Learned estimates of DFT results for known or invented materials (not simulated directly)

We ran ML-r2SCAN+rVV10 with HSE06 band edges on titanium aluminide (101) bonded to yttrium tantalate (010) and found that its φ_Bn is 0.96 eV.